Estimates, from a fitted model

# ML-estimated volume per atom [Å³ per atom]; ML-estimated formation energy [eV/atom]; ML-estimated room-temperature thermal conductivity [W/(m K)]; ML-estimated melting point [kelvin]
PbAlLi2 is 18.77, -0.30, 24, 870
EuSi5In is 19.81, -0.26, 7.4, 1200
Ca2AgH8O6N6 is 10.17, -0.80, 1.4, 620
Nb6Te is 18.25, -0.15, 12, 2000
Mn7Au3Ho is 16.35, -0.25, 8, 1500
Ag0.95Tl0.05Al5 is 17.02, -0.04, 80, 860
ZnSr3Sb2O9 is 12.94, -2.46, 2.4, 1900
BPH9Pt6I3 is 15.46, -0.19, 4.1, 700
Co2BaC8O8 is 17.07, -0.98, 4.4, 950
RbSi4O4As3H2 is 18.39, -1.40, 2.8, 840
cubic Zn0.99Ba0.01Fe2O4 [Fd-3m, No. 227] is 10.67, -1.76, 7.4, 1700
Na15Si4 is 28.7, -0.08, 1.2, 740
triclinic LaNa3H8O7 [P-1, No. 2] is 10.26, -1.64, 1.6, 710
Zr5La is 25.3, -0.04, 11, 1600
SnLiSe2 is 22.6, -0.80, 7.6, 990
NaInS0.49Se1.51 is 23.8, -0.98, 1.2, 1100